Surrogate-model predictions

Calculations on Cu₂SnTe₃(121) (Imm2) deposited on TiRe(110) (Pm3̄m) with ML-r²SCAN+rVV10 yield a work of separation of 2.75 J/m².
With ML-r²SCAN+rVV10, we obtain for titanium(III) oxide (0001) (R3̄c) deposited on Co₂AlSi₂(0001) (P3̄m1) a work of separation of 2.09 J/m².
With ML-r²SCAN+rVV10, we obtain for chrome carbide (100) (Pnma) deposited on ZrIr₃(110) (Pm3̄m) a work of separation of 5.53 J/m².
Calculations on niobium ditelluride (201̄) (C2/m) deposited on sodium iodide (110) (Fm3̄m) with ML-r²SCAN+rVV10 (remark: this method failed a lab check: work of separation) yield a work of separation of 0.22 J/m².
With ML-r²SCAN+rVV10, we obtain for titanium diantimonide (101) (I4/mcm) deposited on MgAl₂Se₄(0001) (R3̄m) (remark: this method failed a lab check: work of separation) a work of separation of 0.3 J/m².
Calculations on I-42d ZnSnAs2(100) on Pnnm InS(100) with ML-r²SCAN+rVV10 yield a work of separation of 0.28 J/m².
Calculations on palladium ditelluride (0001) (P3̄m1) deposited on vanadium dihydride (111) (Fm3̄m) with ML-r²SCAN+rVV10 yield a work of separation of 1.04 J/m².
With ML-r²SCAN+rVV10, we obtain for P63/mmc Nb2GaC(0001) on P42/n Zr3Si(110) a work of separation of 4.22 J/m².
With ML-r²SCAN+rVV10, we obtain for TmIn₃(100) (Pm3̄m) deposited on YZn(110) (Pm3̄m) a work of separation of 2.14 J/m².
Calculations on erbium(101̄0) (P6₃/mmc) deposited on NbRh₃(100) (Pm3̄m) with ML-r²SCAN+rVV10 yield a work of separation of 4.39 J/m².
Calculations on PdHg(101) (P4/mmm) deposited on NdPdBi(100) (F4̄3m) with ML-r²SCAN+rVV10 (remark: this method failed a lab check: work of separation) yield a work of separation of 1.62 J/m².
Calculations on palladium silicide (112̄1) (P6̄2m) deposited on PdCoO₂(0001) (R3̄m) with ML-r²SCAN+rVV10 yield a work of separation of 4.52 J/m².
Calculations on Ir₃Si₄(100) (Pnma) deposited on calcium hydride bromide (001) (P4/nmm) with ML-r²SCAN+rVV10 (remark: this method failed a lab check: work of separation) yield a work of separation of 0.29 J/m².
Calculations on Cmcm HfGe2(010) on F-43m TiPtSn(110) with ML-r²SCAN+rVV10 (remark: this method failed a lab check: work of separation) yield a work of separation of 2.71 J/m².
Calculations on trimolybdenum silicide (100) (Pm3̄n) deposited on nickel monoboride (010) (Cmcm) with ML-r²SCAN+rVV10 yield a work of separation of 3.68 J/m².
With ML-r²SCAN+rVV10, we obtain for manganese aluminum (001) (P4/mmm) deposited on copper niobium sulfide (100) (P4̄3m) (remark: this method failed a lab check: work of separation) a work of separation of 1.62 J/m².
Calculations on zirconium disilicide (010) (Cmcm) deposited on AlGaN₂(100) (Pmc2₁) [wurtzite (11-20)] with ML-r²SCAN+rVV10 (remark: this method failed a lab check: work of separation) yield a work of separation of 3.24 J/m².
With ML-r²SCAN+rVV10, we obtain for P6/mmm HfB2(0001) on Fd-3m Si(110) (remark: this method failed a lab check: work of separation) a work of separation of 4.31 J/m².
Calculations on V₆Si₅(110) (Ibam) deposited on Sr₄As₂O(101) (I4/mmm) with ML-r²SCAN+rVV10 (remark: this method failed a lab check: work of separation) yield a work of separation of 1.68 J/m².
With ML-r²SCAN+rVV10, we obtain for lithium(110) (Im3̄m) deposited on hafnium(101̄0) (P6₃/mmc) a work of separation of 1.79 J/m².
Calculations on Pbam Y4C5(110) on Pnma IrGe(001) with ML-r²SCAN+rVV10 yield a work of separation of 2.17 J/m².
Calculations on SrSn₂As₂(0001) (R3̄m) deposited on zinc monoarsenide (001) (Pbca) with ML-r²SCAN+rVV10 (remark: this method failed a lab check: work of separation) yield a work of separation of 0.51 J/m².
Calculations on a CuZn(110)/Sn-ended titanium tin carbide (0001) stack with ML-r²SCAN+rVV10 (remark: this method has passed no lab check, and failed one on pairs that react) yield a work of separation of 1.94 J/m².
With ML-r²SCAN+rVV10, we obtain for silver(110) (Fm3̄m) deposited on TaRu(110) (P4/mmm) a work of separation of 2.81 J/m².